Estimates only: a machine-learned model predicted what each named method would give, and no value below is a calculation or measurement. Some random noise has been added.

The predicted interfacial work of separation for the copper(111)-on-aluminum fluoride (01-12) (rhombohedral trifluoride structure) interface carrying 4.2e14 sulfur atoms per square centimetre (remark: not checked against measurements), using ML-r²SCAN, is about 0.7 J/m2.
Modelling a complex of substitutional Nb on the Ge site and substitutional Hf on the Si site (NbGe–HfSi) in zinc-blende Si$_{0.5}$Ge$_{0.5}$ (No. 216, ordered mixed crystal) with ML-HSE, one finds that the binding energy (positive if they attract) (between neutral defects) is 1.70 eV.
Modelling the (Sb_P–Li_i) defect complex in ZB InP with ML-HSE, one finds that the complex binding energy for neutral defects (positive means attraction) is 0.0 eV.
In the ML-r²SCAN description of the copper(001)/hafnium oxide (-111) (baddeleyite structure) boundary decorated with manganese at 1/4 monolayer coverage (remark: not checked against measurements), the relaxed adhesion energy (work per area to split the interface, minimized over which surface keeps the impurity) is 1.39 J/m2.
Using ML-HSE, we find that the interstitial binding energy (relative to the existing neutral cluster and a distant neutral interstitial, positive if bound) for an extra aluminum atom between lattice sites bound to a cluster of two Mg substituted next to a vacancy in diamond cubic Si is about 3.26 eV.
We consider one phosphorus atom in place of a host Si atom at the interface of indium on silicon(110) (remark: an idealized interface), for which the ML-r²SCAN interfacial dopant segregation energy is -1.21 eV.
Within ML-HSE, the binding energy (positive if they attract) (between neutral defects) for a complex of a substitutional arsenic atom and the zirconium interstitial in Si-I comes to 0.2 eV.
According to ML-HSE, the pairing energy (isolated defects minus complex) for neutral pair from neutral constituents for the vanadium interstitial next to substitutional H on the O site in o-hafnium dioxide (Pca2₁) equals 2.36 eV.
This section concerns zirconium at an interstitial site at the cobalt monosilicide/silicon(111) interface (remark: an idealized interface), whose segregation energy in ML-r²SCAN is -3.47 eV.
With ML-HSE, the binding energy Eb (neutral defects, positive = bound) for a complex of a Hf dopant on a Ga site and an interstitial B atom in zinc-blende GaP is about 1.0 eV.
With ML-HSE, the E_bind (neutral defects, positive means attraction) for a Cl–Ta defect pair (Cl(O)–Taᵢ) in beta-Ga₂O₃ (C2/m) is -1.8 eV.
ML-HSE predicts the complex binding energy (positive if bound) for neutral defects for the Ru–Co complex (Ru$_{Ge}$–Co$_{i}$) in zinc-blende Si$_{0.5}$Ge$_{0.5}$ (alloy with ordered site occupancy) to be about 1.71 eV.
Note on interstitial zinc neighboring an antimony substitutional on zinc in ZnO: association energy for neutral pair from neutral constituents (positive if bound) with ML-HSE is 0.40 eV.
The entry for an extra fluorine atom between lattice sites at the tantalum digermanide/silicon(110) interface (remark: an idealized interface) records the ML-r²SCAN segregation energy per dopant atom as about -1.5 eV.
Question: For thallium(0001) bonded to niobium monoboride (111) (CrB structure) with 9.7e14 chlorine atoms per square centimetre in between (remark: this method has passed no lab check, and failed one on pairs that react), what is the film-substrate work of separation (including relaxation, with the impurity remaining on the surface where it is more stable) in ML-r2SCAN+rVV10? Answer: 0.7 J/m2.
The pair binding energy for neutral defects (isolated defects minus complex) obtained with ML-HSE for a sodium–zirconium defect pair (Na<sub>i</sub>–Zr<sub>i</sub>) in diamond cubic Si (Fd-3m, no. 227) is 0.8 eV.
With ML-r²SCAN, the dopant segregation energy for interstitial hydrogen at an interface site in the platinum digermanide/germanium(111) stack (remark: an idealized interface) is -0.7 eV.
ML-HSE | the Ni–Fe complex (Ni_i–Fe_Al) in theta-Al2O3 | binding energy of the complex for neutral pair from neutral constituents (positive if bound) | 1.64 eV
